Estimated by a model fitted to DFT

{"formula": "TaSi2(10−11)/Ga(010) interface", "xc": "surrogate r2SCAN+rVV10", "remark": "this method has passed no lab check, and failed one on pairs that react", "work of separation [J/m^2]": 2.35}
{"formula": "cubic RbH(110)/rock-salt MgO(100) junction", "xc": "surrogate r2SCAN+rVV10", "work of separation [J/m^2]": 0.42}
{"formula": "monoclinic Hf2Te(100)/cubic SrO(100) junction", "xc": "surrogate r2SCAN+rVV10", "remark": "this method failed a lab check: work of separation", "work of separation [J/m^2]": 0.99}
{"formula": "R-3m Bi(01-15) on I4/mcm Mo5Si3(110)", "xc": "surrogate r2SCAN+rVV10", "work of separation [J/m^2]": 2.07}
{"formula": "Ruddlesden-Popper Ba2ZrS4(001)/orthorhombic Sr3GeO(010) junction", "xc": "surrogate r2SCAN+rVV10", "work of separation [J/m^2]": 0.98}
{"formula": "diamond-structured C(001)/Ta(110) interface", "xc": "surrogate r2SCAN+rVV10", "remark": "this method failed its lab check", "work of separation [J/m^2]": 4.45}
{"formula": "orthorhombic SrZrO3(010)/tetragonal Zn3P2(001) junction", "xc": "surrogate r2SCAN+rVV10", "work of separation [J/m^2]": 1.08}
{"formula": "L10 NbIr(100)/trigonal BaMg2Bi2(10-11) junction", "xc": "surrogate r2SCAN+rVV10", "remark": "this method failed a lab check: work of separation", "work of separation [J/m^2]": 2.19}
{"formula": "tetragonal Ca3BN3(110)/trigonal SrMg2N2(0001) junction", "xc": "surrogate r2SCAN+rVV10", "work of separation [J/m^2]": 1.07}
{"formula": "monoclinic TaSe3(10-2)/L12 Ni3Si(110) junction", "xc": "surrogate r2SCAN+rVV10", "work of separation [J/m^2]": 2.09}
{"formula": "orthorhombic V6Si5(010)/orthorhombic SrV2O6(001) junction", "xc": "surrogate r2SCAN+rVV10", "remark": "this method failed a lab check: work of separation", "work of separation [J/m^2]": 1.79}
{"formula": "orthorhombic La3TaO7(001)/cubic SnTe(110) junction", "xc": "surrogate r2SCAN+rVV10", "work of separation [J/m^2]": 0.67}